Estimated by a model fitted to DFT

Compound & Theory & Remark & Interfacial work of separation [J m-2] \\
\hline
R-3m NaLuS2(0001) on P212121 Rb2S5(001) & surrogate r²SCAN+rVV10 & - & 0.5 \\
Pm-3m YZn(100)/P4/mbm rubidium tetrafluoroaluminate (001) stack & surrogate r²SCAN+rVV10 & this method failed a lab check: work of separation & 0.2 \\